# Values estimated by a neural network for real and hypothetical materials

At the ML-r2SCAN+rVV10 level, the Td-WTe2/1L BiOI junction shows an unrelaxed W_sep of 0.21 J/m2.

According to ML-r2SCAN+rVV10, the ZrSiTe/1L PbI2 junction has an unrelaxed W_sep of 0.19 J/m2.

According to ML-r2SCAN+rVV10, monolayer GeSe on Fe(110) has an unrelaxed W_sep of 3.29 J/m2.

According to ML-r2SCAN+rVV10, the Mg(10-10)/1L PtTe2 junction has an unrelaxed W_sep of 0.76 J/m2.

According to ML-r2SCAN+rVV10, the Nb2CS2/1L SnSe junction has an unrelaxed W_sep of 0.43 J/m2.

At the ML-r2SCAN+rVV10 level, the Co(10-10)/1L SnSe junction shows an unrelaxed W_sep of 2.59 J/m2.

According to ML-r2SCAN+rVV10, the Rh(100)/1L α-In2Se3 (tetrahedral In down) junction has an unrelaxed W_sep of 3.16 J/m2.

At the ML-r2SCAN+rVV10 level, monolayer BiOI on In(101) shows an unrelaxed W_sep of 0.32 J/m2.

At the ML-r2SCAN+rVV10 level, the CoSi2(110)/1L phosphorene junction shows an unrelaxed W_sep of 1.93 J/m2.

According to ML-r2SCAN+rVV10, the NbN(100)/1L SnS junction has an unrelaxed W_sep of 1.60 J/m2.

At the ML-r2SCAN+rVV10 level, monolayer TiS3 on Sn(100) shows an unrelaxed W_sep of 0.43 J/m2.

At the ML-r2SCAN+rVV10 level, the PdBi2/1L PtS2 junction shows an unrelaxed W_sep of 0.44 J/m2.

At the ML-r2SCAN+rVV10 level, the TaN(110)/1L MoSSe (Se side down) junction shows an unrelaxed W_sep of 1.36 J/m2.

According to ML-r2SCAN+rVV10, the Ca2N/1L MoSSe (Se side down) junction has an unrelaxed W_sep of 1.24 J/m2.

At the ML-r2SCAN+rVV10 level, the TaC(100)/1L Sb2Te3 junction shows an unrelaxed W_sep of 0.75 J/m2.

At the ML-r2SCAN+rVV10 level, monolayer Sb2Te3 on Bi(01-12) shows an unrelaxed W_sep of 0.36 J/m2.

According to ML-r2SCAN+rVV10, the Al(110)/1L α-In2Se3 (tetrahedral In down) junction has an unrelaxed W_sep of 0.71 J/m2.

At the ML-r2SCAN+rVV10 level, monolayer ZrSe2 on NbN(100) shows an unrelaxed W_sep of 1.42 J/m2.

At the ML-r2SCAN+rVV10 level, the VS2/1L Bi2Se3 junction shows an unrelaxed W_sep of 0.27 J/m2.

At the ML-r2SCAN+rVV10 level, the Ru(0001)/1L Bi2Te3 junction shows an unrelaxed W_sep of 1.90 J/m2.

According to ML-r2SCAN+rVV10, the Cu(110)/1L Bi2Se3 junction has an unrelaxed W_sep of 1.64 J/m2.

At the ML-r2SCAN+rVV10 level, the Sc(10-10)/1L antimonene junction shows an unrelaxed W_sep of 5.47 J/m2.

According to ML-r2SCAN+rVV10, the Cu(111)/1L TiS3 junction has an unrelaxed W_sep of 1.35 J/m2.

According to ML-r2SCAN+rVV10, the Ni(100)/1L PtS2 junction has an unrelaxed W_sep of 2.09 J/m2.

At the ML-r2SCAN+rVV10 level, monolayer PtS2 on Ir(111) shows an unrelaxed W_sep of 1.78 J/m2.

According to ML-r2SCAN+rVV10, the AuAl2(111)/1L GaS junction has an unrelaxed W_sep of 0.32 J/m2.

According to ML-r2SCAN+rVV10, the Y(10-10)/1L PtTe2 junction has an unrelaxed W_sep of 2.87 J/m2.

According to ML-r2SCAN+rVV10, the TaSe2/1L PbI2 junction has an unrelaxed W_sep of 0.20 J/m2.

According to ML-r2SCAN+rVV10, the WSi2(110)/1L PdSe2 junction has an unrelaxed W_sep of 2.38 J/m2.

According to ML-r2SCAN+rVV10, the Pt3Sn(111)/1L SnO junction has an unrelaxed W_sep of 1.92 J/m2.

At the ML-r2SCAN+rVV10 level, the Pt(111)/1L WSi2N4 junction shows an unrelaxed W_sep of 0.56 J/m2.

According to ML-r2SCAN+rVV10, the Rh(111)/1L ZrS2 junction has an unrelaxed W_sep of 1.92 J/m2.